Estimates, from a fitted model

ML-estimated work function [electron-volts]
SmY2 is 2.9
Ce3Sn4 is 3.7
Cs4InS8 (P6_3/mmc, no. 194) is 3.9
GaGeS0.5Te0.5 (R-3m, no. 166) is 4.9
CPt is 5.4
Ag3O8P2Sc is 5.5
AuEu2 is 2.6
BaTe6 is 4.7
La0.78Ca2.22Ni2O7 is 5.0
Gd0.98Ce0.02B6 is 3.6
LiCa2AlSe4 is 4.5
Co3S2 is 5.1
Rh5Ge3 is 4.6
K8HoHg2P5 is 3.0
In2Te2Se is 5.0
BaCsLaTe3 (Cmcm, no. 63) is 3.4